Estimates, from a fitted model

Columns: ML-estimated bulk modulus [gigapascals]; ML-estimated formation enthalpy [eV atom⁻¹]; ML-estimated Hill shear modulus [GPa]; ML-estimated θ_D [kelvin]; ML-estimated mean atomic volume [Å³]
NbTiP = 178 -1.07 111 499 15.2
YAgSe$_2$ = 54 -1.39 23.6 215 25
SiH$_4$ = 3.52 0.03 3.09 221 13.8
MgTaAlS$_5$ = 54 -1.29 27.7 306 20
ZnWS$_4$ = 23.7 -0.60 14.5 208 23
CrSGe = 92 -0.51 52 383 16.1
Ti$_{3.84}$Cr$_{0.16}$AlGaC$_2$ = 149 -0.76 114 656 13.7
Si$_5$Ru$_4$ = 214 -0.56 114 511 13.3
Al$_2$GaSn = 61 -0.01 23.9 267 21
ZnHg3Se4 = 54 -0.36 17.6 167 27
ZnH2SeO5 = 49.8 -1.15 25.7 360 10.6
Cl2O3 = 12.1 0.01 7.7 191 17.4
SrAsAl2 = 54 -0.66 33.9 322 24
La$_2$Mn = 30.9 -0.03 13.9 153 30
ZrWTe = 71 -0.50 44.7 238 22
Rb$_3$LiSiO$_4$ = 40.2 -2.40 16.6 274 17.2
Mg$_3$CoB$_8$F$_{32}$ = 24.5 -3.15 21.4 394 11.8
Fe$_{2.925}$Ca$_{0.081}$Mg$_{0.069}$Ga$_{0.57}$Al$_{1.33}$Si$_3$O$_{12}$ = 177 -2.67 87 678 9.8
MoAs [P$\bar{6}$m2, no. 187] = 181 -0.34 110 448 16.1
AgPdO$_2$ = 135 -0.45 30.5 256 13.1
Cs$_3$Ga$_3$PCl$_3$O$_7$ = 29.3 -2.26 14.1 219 22
HfNb2 = 140 -0.05 28.2 185 19.5
Gd4Al2FeS10 = 70 -1.87 31.0 290 21
Pb$_3$Sn$_2$O$_8$ = 106 -1.48 52 313 14.1
F$_2$ = 4.01 -0.22 3.52 157 15.2
MgNb$_2$Sn$_3$O$_9$ = 54 -2.32 35.9 338 14.7
Li$_{1.7}$Na$_{0.3}$MoF$_6$ = 44.4 -2.91 24.3 396 11.8
nickel hexafluorosilicate = 39.9 -2.97 43.3 493 11.1
V4Co2O = 220 -0.73 85 439 11.6
Na3AlPtO4 = 74 -2.00 35.2 388 13.1
Ag$_2$IrO$_3$ = 133 -0.53 26.6 225 13.0
Pt$_{0.7275}$Rh$_{0.2425}$S$_2$ = 60 -0.43 38.8 278 17.9